A fitted model's guesses for possibly hypothetical materials:

| Crystal | Method | Remark | Result |
|---|---|---|---|
| In0.1875Al0.8125Sb/GaAs on GaSb(110) | ML-HSE06 + SOC | this method failed a lab check | valence-band edge of In$_{0.1875}$Al$_{0.8125}$Sb above that of GaAs 0.09 eV |
| interface of Ga$_{0.25}$In$_{0.75}$P with ZnTe, coherently strained to (001)-oriented GaSb | ML-HSE06 + SOC | this method failed a lab check | valence-band edge of In$_{0.75}$Ga$_{0.25}$P above that of ZnTe -0.08 eV |
| interface of Ge$_{0.15625}$Si$_{0.84375}$ with Ge$_{0.40625}$Si$_{0.59375}$, coherently strained to (001)-oriented Si$_{0.03}$Ge$_{0.97}$ | ML-HSE06 + SOC | this method failed a lab check | valence-band edge of Si$_{0.84375}$Ge$_{0.15625}$ above that of Si$_{0.59375}$Ge$_{0.40625}$ -0.11 eV |
| interface of Ga$_{0.5625}$Al$_{0.4375}$As with Al$_{0.5}$Ga$_{0.5}$As$_{0.9375}$P$_{0.0625}$, coherently strained to (001)-oriented Al$_{0.8125}$Ga$_{0.1875}$P | ML-HSE06 + SOC | this method failed a lab check | valence-band edge of Al$_{0.4375}$Ga$_{0.5625}$As above that of Al$_{0.5}$Ga$_{0.5}$As$_{0.9375}$P$_{0.0625}$ 0.08 eV |
| interface of Al$_{0.9375}$In$_{0.0625}$Sb with Al$_{0.1875}$In$_{0.8125}$P, coherently strained to (001)-oriented In$_{0.25}$Al$_{0.75}$Sb | ML-HSE06 + SOC | this method failed a lab check | valence-band edge of In$_{0.0625}$Al$_{0.9375}$Sb above that of In$_{0.8125}$Al$_{0.1875}$P 0.32 eV |
| interface of AlP$_{0.25}$As$_{0.75}$ with Al$_{0.3125}$In$_{0.6875}$As, coherently strained to (110)-oriented InP | ML-HSE06 + SOC | this method failed a lab check | valence-band edge of AlAs$_{0.75}$P$_{0.25}$ above that of In$_{0.6875}$Al$_{0.3125}$As -0.37 eV |
| interface of Ga$_{0.6875}$Al$_{0.3125}$P with In$_{0.25}$Al$_{0.75}$As$_{0.5}$P$_{0.5}$, coherently strained to (001)-oriented GaAs$_{0.1875}$P$_{0.8125}$ | ML-HSE06 + SOC | this method failed a lab check | valence-band edge of Al$_{0.3125}$Ga$_{0.6875}$P above that of In$_{0.25}$Al$_{0.75}$As$_{0.5}$P$_{0.5}$ -0.20 eV |
| interface of In$_{0.5625}$Al$_{0.4375}$As$_{0.0625}$P$_{0.9375}$ with AlAs, coherently strained to (110)-oriented InP | ML-HSE06 + SOC | this method failed a lab check | valence-band edge of In$_{0.5625}$Al$_{0.4375}$As$_{0.0625}$P$_{0.9375}$ above that of AlAs -0.14 eV |
| interface of Zn$_{0.75}$Hg$_{0.25}$Te with Hg$_{0.25}$Cd$_{0.75}$S$_{0.4375}$Se$_{0.5625}$, coherently strained to (110)-oriented GaSb | ML-HSE06 + SOC | this method failed a lab check | valence-band edge of Hg$_{0.25}$Zn$_{0.75}$Te above that of Hg$_{0.25}$Cd$_{0.75}$S$_{0.4375}$Se$_{0.5625}$ 0.94 eV |
| interface of Al$_{0.3125}$Ga$_{0.6875}$As$_{0.6875}$P$_{0.3125}$ with Sn$_{0.03125}$Ge$_{0.96875}$, coherently strained to (001)-oriented Si$_{0.25}$Ge$_{0.75}$ | ML-HSE06 + SOC | this method failed a lab check | valence-band edge of Al$_{0.3125}$Ga$_{0.6875}$As$_{0.6875}$P$_{0.3125}$ above that of Ge$_{0.96875}$Sn$_{0.03125}$ -0.99 eV |
| interface of In$_{0.0625}$Ga$_{0.9375}$As$_{0.8125}$P$_{0.1875}$ with In$_{0.3125}$Al$_{0.6875}$As$_{0.875}$P$_{0.125}$, coherently strained to (001)-oriented GaAs | ML-HSE06 + SOC | this method failed a lab check | valence-band edge of In$_{0.0625}$Ga$_{0.9375}$As$_{0.8125}$P$_{0.1875}$ above that of In$_{0.3125}$Al$_{0.6875}$As$_{0.875}$P$_{0.125}$ 0.25 eV |
| AlAs/Al0.25Ga0.75As0.75Sb0.25 on InAs0.9375P0.0625(001) | ML-HSE06 + SOC | this method failed a lab check | valence-band edge of AlAs above that of Al$_{0.25}$Ga$_{0.75}$As$_{0.75}$Sb$_{0.25}$ -0.54 eV |
| interface of ZnSe with Ge$_{0.75}$Si$_{0.25}$, coherently strained to (001)-oriented Si$_{0.75}$Ge$_{0.25}$ | ML-HSE06 + SOC | this method failed a lab check | valence-band edge of ZnSe above that of Si$_{0.25}$Ge$_{0.75}$ -1.26 eV |
| In0.5625Al0.4375As0.3125Sb0.6875/In0.8125Al0.1875As on GaSb(001) | ML-HSE06 + SOC | this method failed a lab check | valence-band edge of In$_{0.5625}$Al$_{0.4375}$As$_{0.3125}$Sb$_{0.6875}$ above that of In$_{0.8125}$Al$_{0.1875}$As 0.40 eV |
| interface of Ga$_{0.75}$Al$_{0.25}$P with InP, coherently strained to (001)-oriented InP | ML-HSE06 + SOC | this method failed a lab check | valence-band edge of Al$_{0.25}$Ga$_{0.75}$P above that of InP 0.28 eV |
| Cd0.875Mg0.125S/ZnSe0.0625Te0.9375 on InP(001) | ML-HSE06 + SOC | this method failed a lab check | valence-band edge of Cd$_{0.875}$Mg$_{0.125}$S above that of ZnSe$_{0.0625}$Te$_{0.9375}$ -1.56 eV |
| GaAs0.1875Sb0.8125/Al0.3125Ga0.6875Sb on GaSb(001) | ML-HSE06 + SOC | this method failed a lab check | valence-band edge of GaAs$_{0.1875}$Sb$_{0.8125}$ above that of Al$_{0.3125}$Ga$_{0.6875}$Sb 0.11 eV |
| In0.5Ga0.5P/InP on GaAs(001) | ML-HSE06 + SOC | this method failed a lab check | valence-band edge of In$_{0.5}$Ga$_{0.5}$P above that of InP -0.18 eV |
| interface of Ga$_{0.625}$Al$_{0.375}$P with Ga$_{0.5625}$Al$_{0.4375}$As, coherently strained to (110)-oriented Al$_{0.375}$Ga$_{0.625}$P | ML-HSE06 + SOC | this method failed a lab check | valence-band edge of Al$_{0.375}$Ga$_{0.625}$P above that of Al$_{0.4375}$Ga$_{0.5625}$As -0.74 eV |
| interface of Ga$_{0.875}$Al$_{0.125}$As with Zn$_{0.0625}$Mg$_{0.9375}$S$_{0.75}$Se$_{0.25}$, coherently strained to (001)-oriented Zn$_{0.625}$Cd$_{0.375}$Se | ML-HSE06 + SOC | this method failed a lab check | valence-band edge of Al$_{0.125}$Ga$_{0.875}$As above that of Zn$_{0.0625}$Mg$_{0.9375}$S$_{0.75}$Se$_{0.25}$ 2.12 eV |
| interface of Zn$_{0.1875}$Cd$_{0.125}$Mg$_{0.6875}$Se with GaAs, coherently strained to (001)-oriented ZnTe | ML-HSE06 + SOC | this method failed a lab check | valence-band edge of Zn$_{0.1875}$Cd$_{0.125}$Mg$_{0.6875}$Se above that of GaAs -1.59 eV |
| interface of ZnO with Ga$_{0.6875}$In$_{0.3125}$N, coherently strained to (0001)-oriented GaN | ML-HSE06 + SOC | this method failed a lab check | valence-band edge of ZnO above that of In$_{0.3125}$Ga$_{0.6875}$N -0.23 eV |
| interface of GaAs with MgSe$_{0.125}$S$_{0.875}$, coherently strained to (110)-oriented Si$_{0.5}$Ge$_{0.5}$ | ML-HSE06 + SOC | this method failed a lab check | valence-band edge of GaAs above that of MgS$_{0.875}$Se$_{0.125}$ 2.45 eV |
| interface of Si$_{0.9375}$Ge$_{0.03125}$Sn$_{0.03125}$ with Ge, coherently strained to (001)-oriented Si | ML-HSE06 + SOC | this method failed a lab check | valence-band edge of Si$_{0.9375}$Ge$_{0.03125}$Sn$_{0.03125}$ above that of Ge -0.89 eV |
| interface of Cd$_{0.625}$Zn$_{0.375}$Se with In$_{0.5}$Al$_{0.0625}$Ga$_{0.4375}$As, coherently strained to (001)-oriented InP | ML-HSE06 + SOC | this method failed a lab check | valence-band edge of Zn$_{0.375}$Cd$_{0.625}$Se above that of In$_{0.5}$Al$_{0.0625}$Ga$_{0.4375}$As -0.78 eV |
| interface of GaP$_{0.4375}$As$_{0.5625}$ with Al$_{0.125}$In$_{0.875}$P, coherently strained to (001)-oriented In$_{0.4375}$Ga$_{0.5625}$As | ML-HSE06 + SOC | this method failed a lab check | valence-band edge of GaAs$_{0.5625}$P$_{0.4375}$ above that of In$_{0.875}$Al$_{0.125}$P 0.54 eV |
| Al0.9375Ga0.0625As/In0.4375Ga0.5625As0.1875P0.8125 on Si0.25Ge0.75(001) | ML-HSE06 + SOC | this method failed a lab check | valence-band edge of Al$_{0.9375}$Ga$_{0.0625}$As above that of In$_{0.4375}$Ga$_{0.5625}$As$_{0.1875}$P$_{0.8125}$ -0.18 eV |
| interface of GaSb$_{0.3125}$As$_{0.6875}$ with GaAs$_{0.125}$P$_{0.625}$Sb$_{0.25}$, coherently strained to (001)-oriented Si$_{0.875}$Sn$_{0.125}$ | ML-HSE06 + SOC | this method failed a lab check | valence-band edge of GaAs$_{0.6875}$Sb$_{0.3125}$ above that of GaAs$_{0.125}$P$_{0.625}$Sb$_{0.25}$ 0.37 eV |
| interface of Cd$_{0.875}$Hg$_{0.125}$Te with Mg$_{0.625}$Zn$_{0.375}$Te, coherently strained to (001)-oriented CdSe$_{0.0625}$Te$_{0.9375}$ | ML-HSE06 + SOC | this method failed a lab check | valence-band edge of Hg$_{0.125}$Cd$_{0.875}$Te above that of Zn$_{0.375}$Mg$_{0.625}$Te 0.41 eV |
| interface of CdS with GaSb$_{0.375}$P$_{0.625}$, coherently strained to (001)-oriented ZnS | ML-HSE06 + SOC | this method failed a lab check | valence-band edge of CdS above that of GaP$_{0.625}$Sb$_{0.375}$ -1.75 eV |
| interface of Ga$_{0.6875}$In$_{0.3125}$P with AlP, coherently strained to (001)-oriented GaAs$_{0.5}$P$_{0.5}$ | ML-HSE06 + SOC | this method failed a lab check | valence-band edge of In$_{0.3125}$Ga$_{0.6875}$P above that of AlP 0.57 eV |
| GaSb/Hg0.125Mg0.875S on In0.75Al0.25As(001) | ML-HSE06 + SOC | this method failed a lab check | valence-band edge of GaSb above that of Hg$_{0.125}$Mg$_{0.875}$S 2.38 eV |